These calculated values have been blurred a little, so none is exact

approximate HSE06 gives the N–N complex (NP–NP) in ZB InP a binding energy (positive if they attract) (N_P(0) + N_P(0) → N_P–N_P(0)) of -0.01 eV.
approximate HSE06 gives the Be–Al complex (Be_{i}–Al_{Ga}) in wurtzite GaN a binding energy (positive if they attract) (Al_Ga(0) + Be_i(+2) → Al_Ga–Be_i(+2)) of -0.54 eV.
approximate HSE06 predicts that the B–B complex (BMg–BMg) in cubic MgO (No. 225) has a binding energy (positive if they attract) (B_Mg(0) + B_Mg(0) → B_Mg–B_Mg(0)) of 4.96 eV.
approximate HSE06 gives the vacancy–Ca complex (VO–CaHf) in monoclinic HfO2 a binding energy (positive if they attract) (Ca_Hf(-2) + v_O(0) → Ca_Hf–v_O(-2)) of -0.14 eV.
approximate HSE06 gives O on C's site next to P on Si's site in 4H-SiC (P63mc) a binding energy (positive if they attract) (Fermi level at the conduction band's bottom) of 1.52 eV.
approximate HSE06 predicts that the H–Be complex (H_{i}–Be_{B}) in cubic BN has a binding energy (positive if they attract) (Be_B(-1) + H_i(+1) → Be_B–H_i(0)) of 2.06 eV.
approximate HSE06 predicts that the vacancy–N complex (VO–NO) in cubic Y2O3 has a binding energy (positive if they attract) (N_O(0) + v_O(+2) → N_O–v_O(+2)) of -0.31 eV.
approximate HSE06 predicts that Mg on Al's site next to a vacancy of Al in α-Al2O3 (R-3c) (remark: Mg_Al–v_Al can rearrange into a lower defect; v_Al can rearrange into a lower defect) has a binding energy (positive if they attract) (Mg_Al(-1) + v_Al(0) → Mg_Al–v_Al(-1)) of 0.4 eV.
approximate HSE06 predicts that the vacancy–Li complex (VN–LiAl) in wurtzite AlN (No. 186) has a binding energy (positive if they attract) (Li_Al(-1) + v_N(+1) → Li_Al–v_N(0)) of 2.48 eV.
approximate HSE06 predicts that the vacancy–Ti complex (VMo–TiMo) in 2H-MoS2 has a binding energy (positive if they attract) (Ti_Mo(0) + v_Mo(0) → Ti_Mo–v_Mo(0)) of 0.86 eV.
approximate HSE06 gives B on Si's site next to P on Si's site in alpha-quartz SiO2 (P3221) (remark: the host may rearrange around B_Si–P_Si(-2)) a binding energy (positive if they attract) (B_Si(-1) + P_Si(-1) → B_Si–P_Si(-2)) of -0.53 eV.
approximate HSE06 gives a vacancy of O next to a vacancy of Zr in monoclinic ZrO2 (P21/c) (remark: v_Zr can rearrange into a lower defect) a binding energy (positive if they attract) (v_O(+1) + v_Zr(-4) → v_O–v_Zr(-3)) of 1.24 eV.
approximate HSE06 gives S on Ge's site next to Si on Ge's site in diamond-cubic Ge (Fd-3m) a binding energy (positive if they attract) (between neutral defects) of 0.24 eV.
approximate HSE06 gives the vacancy–La complex (VO–LaHf) in tetragonal HfSiO4 (No. 141) a binding energy (positive if they attract) (La_Hf(-1) + v_O(0) → La_Hf–v_O(-1)) of 0.55 eV.
approximate HSE06 predicts that the vacancy–Sn complex (VGa–SnIn) in CuAu-I ordered GaInAs2 (No. 115) (an ordered alloy) (remark: Sn_In–v_Ga can rearrange into a lower defect; v_Ga can rearrange into a lower defect) has a binding energy (positive if they attract) (between neutral defects) of 0.9 eV.
approximate HSE06 predicts that Zn on In's site next to interstitial F in bixbyite In2O3 (Ia-3) (remark: Zn_In–F_i(0) can rearrange into a lower defect; the host may rearrange around Zn_In–F_i(0); Zn_In–F_i can rearrange into a lower defect; F_i can rearrange into a lower defect) has a binding energy (positive if they attract) (Zn_In(0) + F_i(0) → Zn_In–F_i(0)) of 0.37 eV.
approximate HSE06 gives La on Zr's site next to Mg on Hf's site in HfZrO4 (Pc) (an ordered alloy) (remark: the host may rearrange around La_Zr–Mg_Hf(0); the host may rearrange around Mg_Hf(+1); a lower state of Mg_Hf(+1) may be missing) a binding energy (positive if they attract) (La_Zr(-1) + Mg_Hf(+1) → La_Zr–Mg_Hf(0)) of 1.87 eV.
approximate HSE06 predicts that the vacancy–vacancy complex (VO–VO) in wurtzite ZnO has a binding energy (positive if they attract) (v_O(0) + v_O(+2) → v_O–v_O(+2)) of 0.51 eV.
approximate HSE06 predicts that F on O's site next to a vacancy of O in rutile GeO2 (P42/mnm) has a binding energy (positive if they attract) (between neutral defects) of 0.43 eV.
approximate HSE06 gives the O–O complex (O_{i}–O_{N}) in beta-Si3N4 (remark: the host may rearrange around O_N(-1); the host may rearrange around O_i(-2)) a binding energy (positive if they attract) (O_N(-1) + O_i(-2) → O_N–O_i(-3)) of -0.21 eV.
approximate HSE06 predicts that N on O's site next to a vacancy of Zn in InGaZnO4 (P2/m) (an ordered alloy) (remark: the host may rearrange around N_O–v_Zn(+5); N_O–v_Zn(+5) may not be converged; N_O–v_Zn can rearrange into a lower defect; N_O(+4) may not be converged; the host may rearrange around v_Zn(+1); a lower state of v_Zn(+1) may be missing) has a binding energy (positive if they attract) (N_O(+4) + v_Zn(+1) → N_O–v_Zn(+5)) of 3.84 eV.
approximate HSE06 gives Cl on O's site next to Zn on Cu's site in Cu2O (Pn-3m) a binding energy (positive if they attract) (Fermi level at mid-gap) of 0.49 eV.
approximate HSE06 gives Al on C's site next to Mg on C's site in C (Fd-3m) a binding energy (positive if they attract) (Al_C(0) + Mg_C(+1) → Al_C–Mg_C(+1)) of 3.68 eV.
approximate HSE06 gives F on O's site next to F on O's site in alpha-SnO (P4/nmm) a binding energy (positive if they attract) (between neutral defects) of -0.31 eV.
approximate HSE06 gives N on O's site next to Y on Zr's site in ZrSiO4 (I41/amd) (remark: the host may rearrange around N_O–Y_Zr(+1)) a binding energy (positive if they attract) (N_O(+2) + Y_Zr(-1) → N_O–Y_Zr(+1)) of 0.76 eV.
approximate HSE06 predicts that the Ge–Al complex (GeLa–AlLa) in hexagonal La2O3 has a binding energy (positive if they attract) (Al_La(0) + Ge_La(-1) → Al_La–Ge_La(-1)) of 0.46 eV.
approximate HSE06 gives the vacancy–Be complex (VGa–BeGa) in cubic GaAs (remark: Be_Ga–v_Ga can rearrange into a lower defect; v_Ga can rearrange into a lower defect) a binding energy (positive if they attract) (Be_Ga(-1) + v_Ga(0) → Be_Ga–v_Ga(-1)) of 0.15 eV.
approximate HSE06 predicts that the H–vacancy complex (H_{i}–v_{Ge}) in zinc-blende SiGe (an ordered alloy) (remark: v_Ge–H_i(-2) can rearrange into a lower defect; v_Ge(-1) can rearrange into a lower defect) has a binding energy (positive if they attract) (v_Ge(-1) + H_i(-1) → v_Ge–H_i(-2)) of 1.97 eV.
approximate HSE06 gives the vacancy–Al complex (VO–AlSc) in cubic Sc2O3 a binding energy (positive if they attract) (Al_Sc(0) + v_O(-1) → Al_Sc–v_O(-1)) of 0.54 eV.
approximate HSE06 gives S on Si's site next to Sb on Si's site in diamond cubic Si (Fd-3m) a binding energy (positive if they attract) (S_Si(0) + Sb_Si(+1) + e⁻ → S_Si–Sb_Si(0)) of 0.72 eV.
approximate HSE06 predicts that the Te–Be complex (TeSb–BeGa) in cubic GaSb has a binding energy (positive if they attract) (Fermi level at the conduction band's bottom) of 0.35 eV.
approximate HSE06 gives the Ti–Al complex (TiGa–AlGa) in beta-Ga2O3 (No. 12) a binding energy (positive if they attract) (Al_Ga(0) + Ti_Ga(0) → Al_Ga–Ti_Ga(0)) of 0.44 eV.